Source of all values: a machine-learned model estimating the named method's output, not calculations or measurements. Some random noise has been added.

If you need the segregation energy per dopant atom for the C-on-Si substitution at the interface of Si(111) with an overlayer of IrO2 (remark: an idealized interface), surrogate r2SCAN gives -2.1 eV.
Modelling Sb(0001) deposited over 1.0e15 Mg atoms per square centimetre on matlockite-type LaOBr(001) (remark: this method failed a lab check: a work of adhesion's change between two substrates) with surrogate r2SCAN+rVV10, one finds that the relaxed work of separation (impurity left on the energetically preferred surface) is about 0.31 J/m2.
For reference, the surrogate HSE06 binding energy (energy released when two neutral defects form a neutral pair) for In on the La sublattice adjacent to N on the O sublattice in rhombohedral LaAlO3 is about 0.7 eV.
Applied to ZrO2(111) (baddeleyite structure) coated with Ni(111), with B at 13.2 atoms per nm² at the boundary (remark: this method failed a lab check: a work of adhesion's change between two substrates), surrogate r2SCAN+rVV10 gives the relaxed work of separation as about 1.2 J/m².
